Rough figures, taken from calculations and perturbed at random.

In the case of V$_{\mathrm{Ru}}$-mediated Zr$_{\mathrm{Ru}}$ diffusion in hcp Ru, the vacancy formation energy E$_{f}$ from approximate r2SCAN is 2.91 eV.
Checked the approximate r2SCAN vacancy formation energy E$_{f}$ for V$_{\mathrm{Nb}}$-mediated Si$_{\mathrm{Nb}}$ diffusion in bcc Nb and got about 2.5 eV.
For the vacancy formation energy E$_{f}$ for V$_{\mathrm{Ti}}$-mediated Al$_{\mathrm{Ti}}$ diffusion in hcp Ti, the approximate r2SCAN value is 2.13 eV.
Estimated vacancy formation energy E$_{f}$ for Al migration by the vacancy mechanism in Ru (P63/mmc, hcp, on Ru's site, paired with a vacancy of Ru) (approximate r2SCAN): about 2.87 eV.
For reference, the approximate r2SCAN vacancy formation energy E$_{f}$ for V$_{\mathrm{Nb}}$-mediated Ru$_{\mathrm{Nb}}$ diffusion in bcc Nb is 2.53 eV.
Method: approximate r2SCAN; property: vacancy formation energy E$_{f}$; structure: V$_{\mathrm{Nb}}$-mediated Ti$_{\mathrm{Nb}}$ diffusion in bcc Nb; value: 2.54 eV.
This section concerns V$_{\mathrm{Au}}$-mediated Nb$_{\mathrm{Au}}$ diffusion in fcc Au, whose vacancy formation energy E$_{f}$ in approximate r2SCAN is 0.42 eV.
Applied to V$_{\mathrm{Ta}}$-mediated Zn$_{\mathrm{Ta}}$ diffusion in bcc Ta, approximate r2SCAN gives the vacancy formation energy E$_{f}$ as 2.87 eV.
Within approximate r2SCAN, the vacancy formation energy E$_{f}$ for V$_{\mathrm{Nb}}$-mediated Mn$_{\mathrm{Nb}}$ diffusion in bcc Nb comes to 2.71 eV.
